Machine-learning estimates, not calculations

With surrogate HSE06, we obtain for the 1NN complex of Mo at a site normally held by Hf with an extra O atom between lattice sites in monoclinic HfO2 (space group P21/c) (remark: shallow levels aren't counted) a +2/0 level, VBM-referenced of 1.73 eV.